At the ML-r2SCAN level, Al2RhPt6 in C2/m, no. 12 shows an elastic modulus c11 of 341 GPa.